Q: What does ML-r2SCAN meta-GGA give for Ti at infinite dilution in Sn (No. 141)?
A: The heat of solution ΔH$_{sol}$ from the pure element is 0.63 eV.

Task: estimate the ML-r2SCAN meta-GGA result for Sr$_2$RuSi (No. 160).
Answer: modulus of rigidity (G) 11.3 GPa

Q: What does ML-r2SCAN meta-GGA give for ZrTiCSe (No. 164)?
A: The modulus of rigidity (G) is 114 GPa.

Q: What does ML-HSE06 hybrid DFT give for RaSiO3 (R-3m)?
A: The estimated band-gap energy is 4.69 eV.